At the ML-DFT-r2SCAN level, Ca1 Ir5 Sc4 [P4/mmm, tetragonal] shows an interband ε2 (0.75 eV) of 61.
At the ML-DFT-r2SCAN level, Au3 La2 Sc4 Sn1 [P-4m2, tetragonal] shows a cohesive energy with spin-orbit coupling of 4.50 eV/atom.
At the ML-DFT-r2SCAN level, Co2 Ge1 In2 O8 [C2/m, monoclinic] shows an electron polaron mass of 2.44 m_e.
According to ML-DFT-r2SCAN, Hg2 Ir3 Sc4 [R-3m, rhombohedral] has a net moment of 0.000 μB/atom.
According to ML-r²SCAN+rVV10, Ag7 As14 Ga1 In22 S1 Se16 [Pma2, orthorhombic] has a widest phonon gap of 20 cm-1.
According to ML-r²SCAN+rVV10 shifted to the HSE06 gap, Cl1 Ge9 H19 N2 O2 S2 Zn1 [Pc, monoclinic] has an efficiency of an ideal solar cell 0.5 μm thick by direct absorption of 0.4 %.
At the ML-DFT-r2SCAN level, B1 Mo6 Sb2 [P-62m, hexagonal] shows a universal anisotropy index of 0.32.
According to ML-DFT-r2SCAN, Bi1 Ca3 Ni3 Sn8 Sr1 [P4/mmm, tetragonal] has a least unscreened plasma energy over polarisations of 2.58 eV.
According to ML-DFT-r2SCAN, Au4 Ga1 Mg3 Zn7 [P31m, trigonal] has a colour CIELAB (L*) of 85.7.
At the ML-DFT-r2SCAN level, a neutral Ga vacancy defect in Co4 Cu5 Ga5 Mo1 Ru1 [P3m1, trigonal] shows a change of the net moment by a vacancy of 0.033 μB.
According to ML-r²SCAN+rVV10, Mg2InAl [R-3] has a Young's modulus of 60 GPa.
At the ML-DFT-r2SCAN level, Ag1 Al1 La2 Se5 [Cmc2_1, orthorhombic] shows a hydrostatic bulk modulus of 60 GPa.
According to ML-DFT-r2SCAN, Cu5 Ge2 Mn4 Sb6 Se10 [I4/m, tetragonal] has a net moment of 0.001 μB/atom.
At the ML-DFT-r2SCAN level, the (001) face of Sr2MgSi2O7 (strontium magnesium disilicate) [P-42_1m, tetragonal] shows a filled surface states above valence top of 0.177 eV.
At the ML-DFT-r2SCAN level, Pr2Co2Ga [P3m1] (remark: 4f moments left out) shows a net moment of 0.002 μB/atom.
According to ML-DFT-r2SCAN, Al4 Co1 Pt1 [P4/mcc, tetragonal] has a formation energy with spin-orbit coupling of -0.53 eV/atom.
At the ML-DFT-r2SCAN level, C1 Ge1 Mo1 Ti2 [Cmcm, orthorhombic] shows a lowest plasma frequency of 2.34 eV.
According to ML-r²SCAN+rVV10, Au4 Ir1 Mn1 Pb2 [P1, triclinic] has a density of 15.1 g/cm³.
At the ML-r²SCAN shifted to the HSE06 gap level, Ca3 Li1 O6 Ru1 [R-3c, rhombohedral] shows a refractive index at long wavelengths of 2.15.
According to ML-r²SCAN+U shifted to the HSE06 gap, Ni1 O8 Se2 Sr1 [C2/m, monoclinic] has a direct absorption at 589 nm of 0.0 per μm.
At the ML-r²SCAN+rVV10 level, Pm-3m FeNi3(111) on Im-3m W(110) shows a contact potential of 0.09 eV.
According to ML-DFT-r2SCAN, NiCu6Au5 [Immm] has an interband ε2 (0.5 eV) of 72.
At the ML-r²SCAN+rVV10 level, C6H24Br2N4O2 [P2_1/c, monoclinic] shows a hole density of states mass of 9.5 m_e.
According to ML-r²SCANh, of the electrons alone, at long wavelengths, Hg2WO4 (mercurous tungstate) [C2/c, monoclinic] has a birefringence of 0.474.
According to ML-r²SCAN+rVV10 with HSE06 band edges, cubic SrO(100)/orthorhombic BaPdS2(110) has a conduction offset (film less substrate) of 2.51 eV.
According to ML-r²SCAN+U, Cr1 Er1 Mg1 O4 [Imma, orthorhombic] (at a temperature of 300 K) has a heat capacity weighted anharmonic linewidth percent of frequency of 1.07.
At the ML-DFT-r2SCAN level, Ir3 Pt2 Rh3 [I4/mmm, tetragonal] shows an absorption of a small sphere in water (700 to 1350 nm) of 1.46 μm²/μm³.
At the ML-DFT-r2SCAN level, Au1 Mo1 Ni1 [I4mm, tetragonal] shows an interband ε2 (1 eV) of 53.3.
At the ML-r²SCAN+U and HSE06 level, Al7 Cd7 Cr1 F39 [C2/c, monoclinic] shows a strongest infrared line of 630 cm-1.
According to ML-r²SCAN+U, Co1 F4 Mn1 [P-1, triclinic] has a bulk over shear modulus of 2.87.
At the ML-r²SCAN+rVV10 level, Ga1 Sb1 Se2 Si1 [P6_3mc, hexagonal] shows a vibrational free energy (1000 K) of -407 meV/atom.
According to ML-DFT-r2SCAN, Co1 Rh3 Sc2 [P6_3/mmc, hexagonal] has a permittivity at 633 nm (ε2) of 31.0.